ML estimates for real and hypothetical materials (not calculations):

## Ti3Ga2N2 (P-3m1), (10-13) surface
ML-r2SCAN results
surface energy: 1.39 J m-2

## KCaP (0001) surface (P-62m, No. 189)
ML-r2SCAN results
surface energy: 0.46 J m-2